Read every value below as a machine-learned estimate of what the stated method would give, not as a calculation or measurement. Some random noise has been added.

The entry for the O–Fe complex (O_i–Fe_i) in α-quartz GeO2 (P3121, No. 152) records the ML-estimated HSE06 pairing energy (positive = bound) for neutral pair from neutral constituents as 4.4 eV.
Density functional theory with ML-estimated HSE06 puts the binding energy (positive if they attract) (between neutral defects) for a complex of a Sc interstitial defect and a Cl interstitial defect (Scᵢ–Clᵢ) in sinoite (Si₂N₂O) at 5.21 eV.
The short answer is that the ML-estimated HSE06 binding energy of the complex (isolated defects minus complex) for neutral pair from neutral constituents for a defect pair of Sn-site Ru and a N interstitial (Ru_Sn–Nᵢ) in rutile SnO₂ is 2.1 eV.
Method: ML-estimated HSE06; property: complex binding energy for neutral pair from neutral constituents (positive = bound); structure: the platinum-tantalum pair (Pt_Ga–Ta_i) in beta-Ga2O3 (C2/m); value: 2.79 eV.
ML-estimated HSE06 | the iron–tantalum complex (Fe<sub>Ge</sub>–Ta<sub>Ge</sub>) in tetragonal germanium dioxide | pairing energy (neutral pair from neutral constituents, energy cost of separating the pair) | 3.2 eV
